Estimated by a model fitted to DFT

zincblende CdTe (F-43m, No. 216), Pd_i diffusion, q = 0 | ML-r²SCAN | migration barrier: 0.5 eV
SnO2 (P42/mnm), Ti migration by the interstitial mechanism, rutile, charge +2 | ML-r²SCAN | migration barrier: 1.03 eV
diamond-cubic Ge (Fd-3m, No. 227), Ta_i diffusion, q = +2 | estimated HSE06 | migration barrier: 1.7 eV
anatase TiO2 (I4_1/amd, No. 141), F_i diffusion, q = +1 | ML-predicted r²SCAN | migration barrier: 1.57 eV
bixbyite In2O3 (Ia-3, No. 206), V_In-mediated Ag_In diffusion, q = -4 | surrogate r²SCAN | migration barrier: 1.95 eV
3C-SiC (F-43m, No. 216), V_C-mediated N_C diffusion, q = -1 | ML-predicted r²SCAN | migration barrier: 4.1 eV
corundum Al2O3 (R-3c, No. 167), V_O-mediated Se_O diffusion, q = +2 | ML-predicted HSE06 | migration barrier: 2.76 eV
zincblende AlAs (F-43m, No. 216), Ta_i diffusion, q = +3 | estimated r²SCAN | migration barrier: 1.75 eV
BeO (P63mc), Te migration by the interstitial mechanism, wurtzite, charge 0 | estimated r²SCAN | migration barrier: 1.61 eV
zincblende BN (F-43m, No. 216), Bi_i diffusion, q = +1 | ML-predicted r²SCAN | migration barrier: 2.67 eV
monoclinic ZrO2 (P2_1/c, No. 14), V_Zr-mediated Cd_Zr diffusion, q = -6 | estimated r²SCAN | migration barrier: 2.23 eV
β-Si3N4 (P6_3/m, No. 176), interstitial vanadium diffusion, q = +3 | ML-predicted HSE06 | migration barrier: 0.76 eV
LiTaO3 (R3c), Lu migration by the interstitial mechanism, rhombohedral, charge +1 | surrogate HSE06 | migration barrier: 1.88 eV
InP (F-43m), Nb migration by the vacancy mechanism, zinc-blende, on In's site, paired with a vacancy of In, charge -1 | ML-HSE06 | migration barrier: 1.84 eV
fluorite-type NiSi2 (Fm-3m, No. 225), V_Si-mediated Pd_Si diffusion | surrogate r²SCAN | migration barrier: 1.69 eV
wurtzite AlN (P6_3mc, No. 186), Mn_i diffusion, q = +2 | estimated r²SCAN | migration barrier: 2.08 eV
La2O3 (P-3m1), P migration by the interstitial mechanism, hexagonal, charge +3 | ML-predicted r²SCAN | migration barrier: 1.92 eV
monoclinic HfO2 (P2_1/c, No. 14), S_i diffusion, q = 0 | ML-estimated r²SCAN | migration barrier: 1.64 eV
GaAs (F-43m), Ta migration by the interstitial mechanism, zinc-blende, charge +4 | surrogate r²SCAN | migration barrier: 1.78 eV
zircon-type ZrSiO4 (I4_1/amd, No. 141), interstitial vanadium diffusion, q = +3 | ML-estimated r²SCAN | migration barrier: 0.64 eV
orthorhombic YF3 (Pnma, No. 62), S_i diffusion, q = +2 | surrogate r²SCAN | migration barrier: 1.17 eV
bixbyite Y2O3 (Ia-3, No. 206), S_i diffusion, q = +2 | ML-predicted r²SCAN | migration barrier: 1.56 eV
rocksalt MgO (Fm-3m, No. 225), Ge_i diffusion, q = +4 | estimated r²SCAN | migration barrier: 2.68 eV
WSe2 (P63/mmc), S migration by the interstitial mechanism, bulk 2H, charge -2 | surrogate r²SCAN | migration barrier: 1.42 eV
fcc Au (Fm-3m, No. 225), V_Au-mediated K_Au diffusion | ML-r²SCAN | migration barrier: 1.32 eV
diamond-cubic C (Fd-3m, No. 227), V_C-mediated Zn_C diffusion, q = -2 | ML-r²SCAN | migration barrier: 8.13 eV
Cu2O (Pn-3m), Ge migration by the interstitial mechanism, cuprite, charge 0 | surrogate r²SCAN | migration barrier: 0.56 eV
α-quartz GeO2 (P3_121, No. 152), Ga_i diffusion, q = -1 | surrogate r²SCAN | migration barrier: 1.16 eV
zircon-type HfSiO4 (I4_1/amd, No. 141), Mn_i diffusion, q = +2 | surrogate r²SCAN | migration barrier: 0.45 eV
ZnS (F-43m), Li migration by the interstitial mechanism, zinc-blende, charge +1 | ML-HSE06 | migration barrier: 0.59 eV
WC-type TaN (P-6m2, No. 187), V_N-mediated Sb_N diffusion | ML-r²SCAN | migration barrier: 5.31 eV
fluorite-type CaF2 (Fm-3m, No. 225), N_i diffusion, q = -3 | ML-predicted HSE06 | migration barrier: 1.33 eV